Estimated by a model fitted to DFT

Crystal & Method & Work of separation [J/m2] \\
\hline
P-3m1 Ag2F(01-11) on C2 Ni5Ge3(110) & ML-estimated r2SCAN+rVV10 & 1.66 \\